Surrogate-model predictions

film of cubic LaS(100) on tetragonal Ca₄Sb₂O(001) by surrogate r2SCAN+rVV10 (remark: this method failed a lab check: work of separation) => work of separation 0.6 J/m2
film of trigonal Sb₂Te(0001) on hexagonal Ta₅N₆(0001) by surrogate r2SCAN+rVV10 => work of separation 1.7 J/m2
B-terminated TiB₂(0001)–Pd(001) interface by surrogate r2SCAN+rVV10 (remark: this method has passed no lab check, and failed one on pairs that react) => work of separation 4.6 J/m2
film of hexagonal Pm(0001) on monoclinic Cu₂SiS₃(010) by surrogate r2SCAN+rVV10 (remark: this method failed a lab check: work of separation) => work of separation 2.3 J/m2